# Machine-learning estimates for possibly hypothetical materials (not calculations)

With ML-r²SCAN, we obtain for a-Co44Cu20P19Si17 (remark: a learned potential made the glass) a density of 7.24 g/cc. With ML-r2SCAN+rVV10, we obtain for melt-quenched amorphous Si0.71Li0.24Ge0.05O1.64 (remark: a learned potential made the glass) a density of 2.39 g/cc. Calculations on amorphous Mg80Ti10Nb5W5 with ML-r²SCAN (remark: a learned potential made the glass) yield a density of 2.85 g/cc. With ML-r2SCAN+rVV10, we obtain for melt-quenched amorphous Zr0.59Al0.26Si0.15O1.87 (remark: a learned potential made the glass) a density of 4.51 g/cc. Calculations on amorphous Si47Ta43La10 oxide with ML-r2SCAN+rVV10 (remark: a learned potential made the glass) yield a density of 5.06 g/cc. Calculations on melt-quenched amorphous AlSrOxNy (Al:Sr = 88:12, O:N = 50:50) with ML-r2SCAN+rVV10 (remark: a learned potential made the glass) yield a density of 3.31 g/cc. With ML-r²SCAN, we obtain for a-B38Co14W39Y9 (remark: a learned potential made the glass) a density of 12.10 g/cc. With ML-r2SCAN+rVV10, we obtain for melt-quenched amorphous Ti0.36La0.34Si0.3O1.83 (remark: a learned potential made the glass) a density of 4.46 g/cc. Calculations on amorphous Ag26Te69Se5 with ML-r2SCAN+rVV10 (remark: a learned potential made the glass) yield a density of 6.71 g/cc. Calculations on a-Fe80Ga5P15 with ML-r²SCAN (remark: a learned potential made the glass) yield a density of 7.28 g/cc. With ML-r2SCAN+rVV10, we obtain for melt-quenched amorphous SiCaOxNy (Si:Ca = 74:26, O:N = 46:54) (remark: a learned potential made the glass) a density of 2.85 g/cc. Calculations on melt-quenched amorphous HfScOxNy (Hf:Sc = 52:48, O:N = 82:18) with ML-r2SCAN+rVV10 (remark: a learned potential made the glass) yield a density of 7.17 g/cc. Calculations on amorphous Ta91Ba9 oxide with ML-r2SCAN+rVV10 (remark: a learned potential made the glass) yield a density of 7.38 g/cc. With ML-r2SCAN+rVV10, we obtain for melt-quenched amorphous Bi19Ga9Sb53Se19 (remark: a learned potential made the glass) a density of 6.25 g/cc. With ML-r²SCAN, we obtain for a-B33Co47Nb7Zr13 (remark: a learned potential made the glass) a density of 7.62 g/cc. Calculations on melt-quenched amorphous AlSiBOxNy (Al:Si:B = 49:33:18, O:N = 50:50) with ML-r2SCAN+rVV10 (remark: a learned potential made the glass) yield a density of 2.85 g/cc.